Output of a DFT surrogate (not first-principles results)

We ran ML-HSE06 with spin–orbit coupling on the interface of In₀.₁₈₇₅Al₀.₇₅Ga₀.₀₆₂₅N with InAlN (In content 6.25%) on GaN(0001) (remark: this method failed a lab check) and found that its barrier height for holes going from In₀.₁₈₇₅Al₀.₇₅Ga₀.₀₆₂₅N to In₀.₀₆₂₅Al₀.₉₃₇₅N is 0.22 eV.
We ran ML-HSE06 with spin–orbit coupling on Al0.1875Ga0.8125As/In0.4375Al0.5625As0.3125P0.1875Sb0.5 on InP(001) (remark: this method failed a lab check) and found that its barrier height for holes going from Al₀.₁₈₇₅Ga₀.₈₁₂₅As to In₀.₄₃₇₅Al₀.₅₆₂₅As₀.₃₁₂₅P₀.₁₈₇₅Sb₀.₅ is -0.17 eV.
We ran ML-HSE06 with spin–orbit coupling on the interface of AlAsP (P content 81.25%) with In₀.₃₁₂₅Al₀.₆₈₇₅As₀.₃₇₅Sb₀.₆₂₅ on GaAs(110) (remark: this method failed a lab check) and found that its barrier height for holes going from AlAs₀.₁₈₇₅P₀.₈₁₂₅ to In₀.₃₁₂₅Al₀.₆₈₇₅As₀.₃₇₅Sb₀.₆₂₅ is -1.51 eV.
When the interface of In₀.₈₁₂₅Ga₀.₁₈₇₅As₀.₀₆₂₅P₀.₉₃₇₅ with Al₀.₁₂₅Ga₀.₈₇₅As₀.₅₆₂₅Sb₀.₄₃₇₅ on InP(001) is calculated with ML-HSE06 with spin–orbit coupling (remark: this method failed a lab check), the barrier height for holes going from In₀.₈₁₂₅Ga₀.₁₈₇₅As₀.₀₆₂₅P₀.₉₃₇₅ to Al₀.₁₂₅Ga₀.₈₇₅As₀.₅₆₂₅Sb₀.₄₃₇₅ is -0.65 eV.
When In0.875Ga0.125As0.4375P0.5625/In0.375Ga0.625P0.375Sb0.625 on InP(001) is calculated with ML-HSE06 with spin–orbit coupling (remark: this method failed a lab check), the barrier height for holes going from In₀.₈₇₅Ga₀.₁₂₅As₀.₄₃₇₅P₀.₅₆₂₅ to In₀.₃₇₅Ga₀.₆₂₅P₀.₃₇₅Sb₀.₆₂₅ is -0.72 eV.
When the interface of In₀.₃₁₂₅Ga₀.₆₈₇₅As₀.₅₆₂₅P₀.₄₃₇₅ with AlAs on GaAs₀.₈₁₂₅P₀.₁₈₇₅(001) is calculated with ML-HSE06 with spin–orbit coupling (remark: this method failed a lab check), the barrier height for holes going from In₀.₃₁₂₅Ga₀.₆₈₇₅As₀.₅₆₂₅P₀.₄₃₇₅ to AlAs is 0.44 eV.
When the interface of GaSb with In₀.₇₅Ga₀.₂₅As₀.₆₂₅P₀.₃₇₅ on InP(001) is calculated with ML-HSE06 with spin–orbit coupling (remark: this method failed a lab check), the barrier height for holes going from GaSb to In₀.₇₅Ga₀.₂₅As₀.₆₂₅P₀.₃₇₅ is 0.96 eV.
When GaAs0.875P0.125/Ge on Ge0.9Sn0.1(001) is calculated with ML-HSE06 with spin–orbit coupling (remark: this method failed a lab check), the barrier height for holes going from GaAs₀.₈₇₅P₀.₁₂₅ to Ge is -0.53 eV.
We ran ML-HSE06 with spin–orbit coupling on the interface of AlGaAs (Al content 62.5%) with GaAsP (P content 12.5%) on GaAs(001) (remark: this method failed a lab check) and found that its barrier height for holes going from Al₀.₆₂₅Ga₀.₃₇₅As to GaAs₀.₈₇₅P₀.₁₂₅ is -0.32 eV.
We ran ML-HSE06 with spin–orbit coupling on the interface of InSb with InGaSb (In content 87.5%) on InSb(110) (remark: this method failed a lab check) and found that its barrier height for holes going from InSb to In₀.₈₇₅Ga₀.₁₂₅Sb is -0.01 eV.
We ran ML-HSE06 with spin–orbit coupling on the interface of AlGaAs (Al content 12.5%) with In₀.₅₆₂₅Al₀.₂₅Ga₀.₁₈₇₅P on GaAs(001) (remark: this method failed a lab check) and found that its barrier height for holes going from Al₀.₁₂₅Ga₀.₈₇₅As to In₀.₅₆₂₅Al₀.₂₅Ga₀.₁₈₇₅P is 0.52 eV.
When the interface of In₀.₈₁₂₅Ga₀.₁₈₇₅As₀.₃₇₅P₀.₆₂₅ with AlGaP (Al content 56.25%) on GaP(001) is calculated with ML-HSE06 with spin–orbit coupling (remark: this method failed a lab check), the barrier height for holes going from In₀.₈₁₂₅Ga₀.₁₈₇₅As₀.₃₇₅P₀.₆₂₅ to Al₀.₅₆₂₅Ga₀.₄₃₇₅P is 0.92 eV.
We ran ML-HSE06 with spin–orbit coupling on the interface of In₀.₃₇₅Ga₀.₆₂₅As₀.₁₂₅Sb₀.₈₇₅ with In₀.₁₂₅Al₀.₈₇₅As₀.₅Sb₀.₅ on GaSb(110) (remark: this method failed a lab check) and found that its barrier height for holes going from In₀.₃₇₅Ga₀.₆₂₅As₀.₁₂₅Sb₀.₈₇₅ to In₀.₁₂₅Al₀.₈₇₅As₀.₅Sb₀.₅ is 0.65 eV.
When the interface of InGaP (In content 50%) with AlGaAs (Al content 75%) on GaAs(001) is calculated with ML-HSE06 with spin–orbit coupling (remark: this method failed a lab check), the barrier height for holes going from In₀.₅Ga₀.₅P to Al₀.₇₅Ga₀.₂₅As is -0.06 eV.
When the interface of InP with InGaAs (In content 56.25%) on GaAs(001) is calculated with ML-HSE06 with spin–orbit coupling (remark: this method failed a lab check), the barrier height for holes going from InP to In₀.₅₆₂₅Ga₀.₄₃₇₅As is -0.49 eV.
We ran ML-HSE06 with spin–orbit coupling on the interface of In₀.₅₆₂₅Ga₀.₄₃₇₅As₀.₈₇₅P₀.₁₂₅ with Hg₀.₁₂₅Mg₀.₈₇₅S₀.₅₆₂₅Se₀.₄₃₇₅ on InP(001) (remark: this method failed a lab check) and found that its barrier height for holes going from In₀.₅₆₂₅Ga₀.₄₃₇₅As₀.₈₇₅P₀.₁₂₅ to Hg₀.₁₂₅Mg₀.₈₇₅S₀.₅₆₂₅Se₀.₄₃₇₅ is 1.57 eV.